- K3NiS2 in No. 167, temperature: 300: ML-r²SCAN isotropic average of the lattice thermal conductivity tensor at 300 K without isotopic disorder (phonon Boltzmann equation, r2SCAN meta-GGA) 1.24 W/(m K)
- tungsten disulfide (0001)/cubic gallium nitride (110) heterojunction: ML-r²SCAN+rVV10 with HSE06 band edges VBO (WS2 − GaN) 1.02 eV